ML-r²SCAN+rVV10 predicts that OsN4O4Cl2 in C2/c has a predicted derivative of the band gap with respect to ln V of 0.86 eV.
ML-r2SCAN gives H₅LiO₆P₂ in #15 a predicted derivative of the band gap with respect to ln V of -1.02 eV.
ML-r2SCAN gives Cd₂GeTe₄ in #82 a predicted derivative of the band gap with respect to ln V of 0.26 eV.
ML-r2SCAN predicts that Ac₆MnS₁₄Si₂ in #143 has a predicted derivative of the band gap with respect to ln V of 2.32 eV.
ML-r²SCAN+rVV10 predicts that Br₆H₆Nb₄ in #2 has a predicted derivative of the band gap with respect to ln V of 0.35 eV.
ML-r2SCAN predicts that Au₁₂Na₅S₁₀Tl₃ in #1 has a predicted derivative of the band gap with respect to ln V of 2.11 eV.
ML-r²SCAN+U+rVV10 predicts that Au₂F₈Hg in #5 has a predicted derivative of the band gap with respect to ln V of 0.88 eV.
ML-r²SCAN+U gives LiFeCr2O8 in P-1 a predicted derivative of the band gap with respect to ln V of 0.53 eV.
ML-r²SCAN+rVV10 gives Ce₃PaS₈Tl₃ in #166 a predicted derivative of the band gap with respect to ln V of 1.36 eV.
ML-r²SCAN+rVV10 gives K₂MnS₄Ti in #70 a predicted derivative of the band gap with respect to ln V of 0.79 eV.
ML-r2SCAN gives Mg₂O₈Ru₃ in #166 a predicted derivative of the band gap with respect to ln V of 1.13 eV.
ML-r2SCAN predicts that Ce2InTaO7 in R3m has a predicted derivative of the band gap with respect to ln V of 3.69 eV.
ML-r²SCAN+U gives Ta2SiNi2MoO10 in P21212 a predicted derivative of the band gap with respect to ln V of 0.57 eV.
ML-r²SCAN+U gives SrGeW2O8 in C2/m a predicted derivative of the band gap with respect to ln V of 3.82 eV.
ML-r²SCAN+U predicts that Ca₂Co₂F₁₁Mg in #113 has a predicted derivative of the band gap with respect to ln V of 0.63 eV.
ML-r2SCAN predicts that RbLiPr2Mo4O16 in C2/c (remark: 4f levels left out) has a predicted derivative of the band gap with respect to ln V of 1.71 eV.
ML-r2SCAN predicts that Na4GeO4 in P-421c has a predicted derivative of the band gap with respect to ln V of -3.64 eV.
ML-r2SCAN predicts that NaLiZnP2O7 in P21/c has a predicted derivative of the band gap with respect to ln V of -2.89 eV.
ML-r2SCAN gives B₅BaNO₇ in #33 a predicted derivative of the band gap with respect to ln V of -6.26 eV.
ML-r²SCAN+U predicts that CoIn2S4 in Fd-3m has a predicted derivative of the band gap with respect to ln V of 1.93 eV.
ML-r²SCAN+U gives Co₃O₈V₂ in #166 a predicted derivative of the band gap with respect to ln V of 2.48 eV.
ML-r2SCAN predicts that Nd2Ti2B2Au10O15 in P-1 (remark: 4f levels left out) has a predicted derivative of the band gap with respect to ln V of 1.93 eV.
ML-r²SCAN+U predicts that Cr₂O₈PtSr in #12 has a predicted derivative of the band gap with respect to ln V of 0.91 eV.